Estimates for ideal, clean interfaces

1. Zr3Te(110) on Na2Te(110): ML-estimated r2SCAN+rVV10 (remark: this method failed a lab check: work of separation) interface separation energy 1.21 J/m2
2. Pd(111) deposited on TiAl-terminated Ti3AlN(001): ML-estimated r2SCAN+rVV10 (remark: this method has passed no lab check, and failed one on pairs that react) work of interfacial separation per unit area 4.57 J/m2
3. In(001) on SrSn(111): ML-estimated r2SCAN+rVV10 interface separation energy 1.01 J/m2
4. Pd(001) on Sr-ended SrHfO3(010) (orthorhombic perovskite structure): ML-estimated r2SCAN+rVV10 (remark: this method failed a lab check: a work of adhesion's change between two substrates) work of interfacial separation per unit area 1.28 J/m2
5. Cs2PbCl6(111) on KPrS2(0001): ML-estimated r2SCAN+rVV10 interface separation energy 0.56 J/m2
6. Fm-3m NaF(100) on P212121 Ag2GeO3(001): ML-estimated r2SCAN+rVV10 interface separation energy 0.49 J/m2
7. P63/mmc Tc(0001) on Pnma Ir2Si(010): ML-estimated r2SCAN+rVV10 interface separation energy 4.84 J/m2
8. Ir(111) on Nb2Se(001): ML-estimated r2SCAN+rVV10 interface separation energy 2.65 J/m2
9. Ce(001) deposited on ScPO4(100): ML-estimated r2SCAN+rVV10 (remark: this method failed a lab check: a work of adhesion's change between two substrates) work of interfacial separation per unit area 1.17 J/m2
10. Cu2O(111) on SrBiO3(011): ML-estimated r2SCAN+rVV10 interface separation energy 1.32 J/m2
11. FePt(001) on Mo5Si3(100): ML-estimated r2SCAN+rVV10 interface separation energy 5.12 J/m2
12. Cd(0001) deposited on WO3(−101): ML-estimated r2SCAN+rVV10 (remark: this method failed a lab check: a work of adhesion's change between two substrates) work of interfacial separation per unit area 0.57 J/m2
13. Cr(110) on GaAs(100): ML-estimated r2SCAN+rVV10 (remark: this method failed a lab check: work of separation) interface separation energy 2.53 J/m2
14. Im-3m Ir3Ge7(110) on F-43m DyNiSb(110): ML-estimated r2SCAN+rVV10 (remark: this method failed a lab check: work of separation) interface separation energy 2.3 J/m2
15. TaNi2(112) on Ti(10-10): ML-estimated r2SCAN+rVV10 interface separation energy 4.94 J/m2
16. CoSi(111) on Ar(111): ML-estimated r2SCAN+rVV10 (remark: this method failed a lab check: work of separation) interface separation energy 0.19 J/m2
17. GaO2H(100) on hexagonal Si3N4(11-20): ML-estimated r2SCAN+rVV10 interface separation energy 1.26 J/m2
18. SrMg2Sb2(10-11) on ZnF2(101): ML-estimated r2SCAN+rVV10 interface separation energy 0.94 J/m2
19. rock-salt NbN(100) on MgSe(100): ML-estimated r2SCAN+rVV10 (remark: this method failed a lab check: work of separation) interface separation energy 0.73 J/m2
20. Fm-3m Rh(100) on P63/mmc MoS2(0001): ML-estimated r2SCAN+rVV10 (remark: this method failed a lab check: work of separation) interface separation energy 2.01 J/m2
21. ScNi2(100) on NbAs(001): ML-estimated r2SCAN+rVV10 interface separation energy 4.48 J/m2
22. SrCN2(11-20) on rhombohedral BaTiO3(11-20): ML-estimated r2SCAN+rVV10 interface separation energy 1.04 J/m2
23. FeAl3Si2(001) on YInO3(10-10): ML-estimated r2SCAN+rVV10 (remark: this method failed a lab check: work of separation) interface separation energy 3 J/m2
24. Imm2 Cu2SnTe3(101) on Pm-3m TiRu(111): ML-estimated r2SCAN+rVV10 interface separation energy 3.05 J/m2
25. I4/m Ti4O5(101) on P63/mmc BaAgP(0001): ML-estimated r2SCAN+rVV10 (remark: this method failed a lab check: work of separation) interface separation energy 0.81 J/m2
26. CoSi2(110) on Cu(100): ML-estimated r2SCAN+rVV10 interface separation energy 3.29 J/m2
27. HfSiS(001) on Th3N4(0001): ML-estimated r2SCAN+rVV10 (remark: this method failed a lab check: work of separation) interface separation energy 0.71 J/m2
28. P21/c NdS2(010) on I4/mmm Sr3Ti2O7(001): ML-estimated r2SCAN+rVV10 interface separation energy 0.78 J/m2
29. NdSF(001) on tetragonal GeO2(100): ML-estimated r2SCAN+rVV10 interface separation energy 0.39 J/m2
30. SrPd2(111) on MgCu2(111): ML-estimated r2SCAN+rVV10 interface separation energy 2.17 J/m2
31. Cr(110) on MoSi2(001) (molybdenum disilicide structure): ML-estimated r2SCAN+rVV10 (remark: this method has passed no lab check, and failed one on pairs that react) work of interfacial separation per unit area 4.03 J/m2
32. NiGe(011) on CuAu(101): ML-estimated r2SCAN+rVV10 interface separation energy 2.2 J/m2